Calculated results with some random noise added

Co migration by the interstitial mechanism in SiC [P63mc] (4H, charge +1, unpaired electrons: 2) was studied in approximate HSE06, where its migration barrier (within the (0 0 1) plane) equals 2.01 eV.
Within approximate r²SCAN, Ar_i migration in bulk 2H-tungsten(IV) selenide (charge state 0) (remark: r2SCAN's barrier changed by -0.32 eV from the smaller supercell to the larger, so it may not be converged in the cell's size) is found to have a migration barrier (within the (0 0 1) plane) of 1.08 eV.
Si_i migration in wurtzite aluminium nitride (charge state 0) was studied in approximate HSE06, where its migration barrier (within the (0 0 1) plane) equals 0.75 eV.
Within approximate HSE06, N_i migration in zinc blende ZnTe (charge state 0, unpaired electrons: 1) (remark: The search reached its limit of time before it had tried every likely hop, so a lower path is likelier than usual) is found to have a migration barrier (in all three dimensions) of 0.58 eV.
Sb migration by the interstitial mechanism in ZrSiO4 [I41/amd] (zircon-type, charge -1) was studied in approximate r²SCAN, where its migration barrier (along [0 0 1]) equals 0.29 eV.
Within approximate r²SCAN, Si migration by the vacancy mechanism in Co [P63/mmc] (hcp, on Co's site, paired with a vacancy of Co) is found to have a migration barrier (within the (0 0 1) plane) of 0.54 eV.
Within approximate r²SCAN, Al_i migration in hexagonal lanthanum sesquioxide (charge state +3) (remark: The lowest form distorts the whole of the smaller supercell, so paths through it had only the larger one's lighter search; The lowest form's or the saddle's largest moves, in the smaller cell and then in HSE06, add up to over 0.8 Å, so HSE06's value is less sure) is found to have a migration barrier (within the (0 0 1) plane) of 1.25 eV.
Sb_i migration in zinc blende boron nitride (charge state +3) was studied in approximate r²SCAN (remark: r2SCAN's barrier changed by -0.38 eV from the smaller supercell to the larger, so it may not be converged in the cell's size), where its migration barrier (in all three dimensions) equals 6.72 eV.
Within approximate r²SCAN, H_i migration in corundum aluminum(III) oxide (charge state -1) is found to have a migration barrier (in all three dimensions) of 1.31 eV.
Within approximate HSE06, Cl_i migration in bixbyite scandium sesquioxide (charge state +1) is found to have a migration barrier (in all three dimensions) of 2.12 eV.
Au_i migration in orthorhombic disilicon dinitride oxide (charge state +1) was studied in approximate HSE06, where its migration barrier (along [0 0 1]) equals 0.4 eV.
Within approximate r²SCAN, Ag_i migration in β-trisilicon tetranitride (charge state +1) is found to have a migration barrier (along [0 0 1]) of 0.39 eV.
C_i migration in orthorhombic yttrium(III) fluoride (charge state +4) was studied in approximate r²SCAN, where its migration barrier (along [0 1 0]) equals 2.09 eV.
Au_i migration in polar orthorhombic hafnium(IV) oxide (charge state -1) was studied in approximate r²SCAN (remark: In r2SCAN a form with the displaced host atom further from the guest, or the host further rearranged, lies up to 0.1 eV below the lowest compact form), where its migration barrier (along [0 0 1]) equals 1.3 eV.
Au_i migration in zinc blende gallium(III) antimonide (charge state +1) was studied in approximate HSE06, where its migration barrier (in all three dimensions) equals 0.33 eV.
Ge migration by the interstitial mechanism in ZrO2 [P21/c] (monoclinic, charge 0) was studied in approximate r²SCAN, where its migration barrier (within the (1 0 0) plane) equals 2.44 eV.
F_i migration in zinc blende ZnS (charge state -1) was studied in approximate HSE06, where its migration barrier (in all three dimensions) equals 1.66 eV.
Ge_i migration in wurtzite zinc monoxide (charge state +4) was studied in approximate HSE06 (remark: In r2SCAN a form with the displaced host atom further from the guest, or the host further rearranged, lies up to 0.5 eV below the lowest compact form), where its migration barrier (within the (0 0 1) plane) equals 1.51 eV.
Diffusion of the Al_Ge-V_Ge complex in rutile germanium(IV) oxide (charge state -5) was studied in approximate r²SCAN (remark: The guest and the vacancy have formal charges of one sign, so they may repel, and be kept together only by the definition), where its migration barrier (along [1 -1 0]) equals 2.62 eV.
Diffusion of the Re_Ta-V_Ta complex in bcc elemental tantalum was studied in approximate r²SCAN, where its migration barrier (in all three dimensions) equals 2.19 eV.
Within approximate r²SCAN, diffusion of the Si_Y-V_Y complex in rhombohedral yttrium oxide fluoride (charge state -2) is found to have a migration barrier (within the (0 0 1) plane) of 3.04 eV.
Cu migration by the interstitial mechanism in LiTaO3 [R3c] (rhombohedral, charge +1) was studied in approximate HSE06, where its migration barrier (within the (0 0 1) plane) equals 0.57 eV.
Within approximate r²SCAN, Au migration by the vacancy mechanism in TiSi2 [Fddd] (C54, on Ti's site, paired with a vacancy of Ti) is found to have a migration barrier (along [0 1 1]) of 4.84 eV.
Ru_i migration in zircon-type hafnium(IV) silicate (charge state +2) was studied in approximate r²SCAN (remark: At the highest saddle the closed shell isn't the lowest electronic state; If the spin changes on the way, to 2 unpaired electrons, the barrier in r2SCAN could be as low as 1.84 eV; If the spin changes on the way, to 2 unpaired electrons, the barrier in HSE06 could be as low as 1.96 eV), where its migration barrier (along [0 0 1]) equals 1.96 eV.